Learned estimates of DFT results for possibly hypothetical materials.

Calculations on amorphous ZrO2 covered by largely disordered Ni3Hf with ML-r²SCAN (remark: a learned potential made the glass; this method failed a lab check) yield a Φm,eff of 3.82 eV.

Calculations on K6Na3ScSb4 (space group P1) with ML-r²SCAN+rVV10 yield an electron effective mass of 1.23 m₀.

Calculations on the β-Al0.75In0.5Ga0.75O3/β-(Al0.375Ga0.625)2O3 heterojunction on β-Al0.25In0.25Ga1.5O3(001) with an ML model of a dielectric-dependent hybrid + SOC (remark: this method failed a lab check) yield a band offset CBM(β-Al0.75Ga1.25O3) − CBM(β-Al0.75In0.5Ga0.75O3) of 0.48 eV.

Calculations on CeS2 (space group P4/nmm) with ML-HSE yield an estimated VBM–CBM gap of 0.00 eV.

Calculations on the amorphous Al0.6Zr0.4O1.7/Ga2AsP insulator-semiconductor interface with ML-r²SCAN with hybrid band edges (remark: a learned potential made the glass; this method failed a lab check) yield a ΔEc (Al0.6Zr0.4O1.7 relative to Ga2AsP) of 1.67 eV.

Calculations on Ag in dilute solid solution in alpha-Ta with ML-r²SCAN yield a heat of solution with respect to the pure elemental solute of 1.00 eV.

With ML-DD-r²SCANH with spin-orbit coupling, we obtain for Rb4Pu3Hf3Cd2O24 (space group P-1) an estimated VBM–CBM gap of 3.80 eV.

Calculations on amorphous La–Si–Ti–O–N (22.5 at.% La, 13.2 at.% Si, 3.1 at.% Ti, 50.8 at.% O and 10.4 at.% N) with ML-r²SCAN (remark: a learned potential made the glass) yield an estimated bandgap energy with band tails included of 3.08 eV.

Calculations on Cmcm La3TaO7(100) on R-3m KLaO2(0001) with ML-r²SCAN+rVV10 with HSE06 band edges yield a band offset VBM(La3TaO7) − VBM(KLaO2) of 0.14 eV.

With ML-r²SCAN+rVV10, we obtain for amorphous Al–Sr–Ti–O (29.6 at.% Al, 8.6 at.% Sr, 2.9 at.% Ti and 58.8 at.% O) (remark: a learned potential made the glass) a gravimetric density of 3.41 g/cc.

Calculations on the Vac_Te defect in Ba5SnTe6 (space group C2/m) with ML-r²SCAN+rVV10 with HSE06 band edges (remark: further charges may be stable) yield an ε(+/0) − Ev of 1.83 eV.

With ML-r²SCAN+rVV10, we obtain for a neutral Sb vacancy in Sb (space group R-3m) (Sb-rich) a defect formation enthalpy ΔHf of 1.30 eV.